## GaPd₆Pt₂ in C2/m
ML-r²SCAN results
predicted E_g: 0.00 eV

## Mn2Pd5Ge in Pbam
ML-r²SCAN results
predicted E_g: 0.00 eV

## BaLi2Na3Bi2 in R-3m
ML-r2SCAN+rVV10 results
predicted E_g: 0.00 eV

## PtS₂Zr₄ in Cmcm
ML-r²SCAN results
predicted E_g: 0.00 eV

## Cs12Ag5BiCuNb5Te24 in P1
ML-r2SCAN+rVV10 results
predicted E_g: 0.44 eV

## Mn₂Mo₃Ti₅ZnZr in P1
ML-r²SCAN results
predicted E_g: 0.00 eV

## VO(H2SbO4)2 in P4/ncc
ML-r2SCAN+U results
predicted E_g: 1.85 eV

## In₃Ir₅NiSc₃ in Cmmm
ML-r²SCAN results
predicted E_g: 0.00 eV